Compound  Symmetry  Functional  Result
NbGaCoS<sub>5</sub>  P-3m1, trigonal  ML-r2SCAN+rVV10  least unscreened plasma energy over polarisations 0.50 eV
rubidium germanium tribromide (RbGeBr<sub>3</sub>)  R3m, rhombohedral  ML-r2SCAN+rVV10  estimated least direct gap with spin-orbit coupling 0.95 eV